Surrogate-model predictions

I4_1/amd ScVO4 (110) with a P2_13 RhSi (100) overlayer / surrogate r2SCAN+rVV10 (remark: this method failed a lab check: work of separation) / work of separation 0.8 J/m²
Fd-3m LaMg2 (111) with a Fd-3m ScNi2 (111) overlayer / surrogate r2SCAN+rVV10 / work of separation 3 J/m²
Pm-3m Ti3AlC(110) on Im-3m V(110) / surrogate r2SCAN+rVV10 / work of separation 4.5 J/m²
Pm-3m NbIr3(100) on Cmc21 Bi2SiO5(100) / surrogate r2SCAN+rVV10 (remark: this method failed a lab check: work of separation) / work of separation 3.4 J/m²
I-43d Y2C3(110) on I-42d ZnSnAs2(110) / surrogate r2SCAN+rVV10 (remark: this method failed a lab check: work of separation) / work of separation 2.1 J/m²
F-43m TbNiSb (110) with a Pnma YScO3 (001) overlayer / surrogate r2SCAN+rVV10 / work of separation 1.6 J/m²
Pnma NiSi (001) with a Fm-3m NiSi2 (111) overlayer / surrogate r2SCAN+rVV10 / work of separation 2.5 J/m²
P4_2/n Ag4SiO4 (111) with a P2_12_12 Pd7Se4 (010) overlayer / surrogate r2SCAN+rVV10 (remark: this method failed a lab check: work of separation) / work of separation 1.6 J/m²
Fd-3m LaRh2(100) on R-3m Bi2GeTe4(0001) / surrogate r2SCAN+rVV10 (remark: this method failed a lab check: work of separation) / work of separation 1.7 J/m²
Fm-3m Pd(110) on P42/mnm Ti2N(110) / surrogate r2SCAN+rVV10 / work of separation 5.7 J/m²
R-3m PtCoO2 (01-12) with an I4_1/amd Mo2N (001) overlayer / surrogate r2SCAN+rVV10 / work of separation 2.8 J/m²
I4/mcm Ta2Si (211) with a P-6m2 TaN (10-10) overlayer / surrogate r2SCAN+rVV10 / work of separation 3 J/m²
P6_3/mmc Zr (10-10) with a Fm-3m Cu (111) overlayer / surrogate r2SCAN+rVV10 / work of separation 3.5 J/m²
P-3m1 MgAl2C2 (0001) with a P-3m1 PtSe2 (0001) overlayer / surrogate r2SCAN+rVV10 (remark: this method failed a lab check: work of separation) / work of separation 0.7 J/m²
F-43m ZnTe (110) with a P-6m2 NbN (10-10) overlayer / surrogate r2SCAN+rVV10 (remark: this method failed a lab check: work of separation) / work of separation 0.5 J/m²
P-43m Cu3VS4 (110) with a Pmc2_1 AlGaN2 (100) [wurtzite (11-20)] overlayer / surrogate r2SCAN+rVV10 / work of separation 1.1 J/m²
P63/mmc Zr(10-11) on F-43m BeTe(110) / surrogate r2SCAN+rVV10 (remark: this method failed a lab check: work of separation) / work of separation 1.8 J/m²
Pm-3m ZrIr3(111) on Fm-3m Ca(110) / surrogate r2SCAN+rVV10 / work of separation 2.6 J/m²
P6/mmm TaB2 (10-12) with a Pm-3m Ti3AlC (110) overlayer / surrogate r2SCAN+rVV10 / work of separation 4.8 J/m²
Pm-3m HoRh (110) with a P-6m2 ZrTe (10-11) overlayer / surrogate r2SCAN+rVV10 / work of separation 2.4 J/m²
Imma Zn2SnO4 (001) [spinel (100)] with a Fm-3m Cu (110) overlayer / surrogate r2SCAN+rVV10 (remark: this method failed a lab check: work of separation) / work of separation 1.8 J/m²
Cmcm Nb2B3 (010) with a P6_3/mmc Zr (10-10) overlayer / surrogate r2SCAN+rVV10 / work of separation 4.2 J/m²
Fm-3m Pt (110) with an I4/mcm Ta2Si (211) overlayer / surrogate r2SCAN+rVV10 / work of separation 5.4 J/m²
Pt (111) deposited on cubic perovskite-type SrMoO3 (110) / surrogate r2SCAN+rVV10 (remark: this method has passed no lab check, and failed one on pairs that react) / work of separation 2 J/m²
I4/mmm Pr2O2Te (101) with a R-3m TlSbTe2 (01-12) overlayer / surrogate r2SCAN+rVV10 / work of separation 0.5 J/m²
Pm-3m Fe4N (100) with a Pm-3m NdZn (111) overlayer / surrogate r2SCAN+rVV10 / work of separation 3.1 J/m²
P6222 NbSi2(0001) on F-43m CuI(111)A / surrogate r2SCAN+rVV10 (remark: this method failed a lab check: work of separation) / work of separation 1.2 J/m²
Fm-3m Yb (100) with a Pnma SrRuO3 (010) overlayer / surrogate r2SCAN+rVV10 / work of separation 4.5 J/m²
R-3m Bi3Se4 (0001) with a Fm-3m ZrB12 (100) overlayer / surrogate r2SCAN+rVV10 / work of separation 1.3 J/m²
Pm-3m TbZn (100) with a P6/mmm CoSn (20-21) overlayer / surrogate r2SCAN+rVV10 / work of separation 2.9 J/m²
P4/nmm LaOCl (001) with a P6_3/mmc NiSb (10-11) overlayer / surrogate r2SCAN+rVV10 (remark: this method failed a lab check: work of separation) / work of separation 0.5 J/m²
P-4m2 AlInAs2 (001) [zincblende (100)] with an Ima2 Sr2In2O5 (100) overlayer / surrogate r2SCAN+rVV10 / work of separation 2.8 J/m²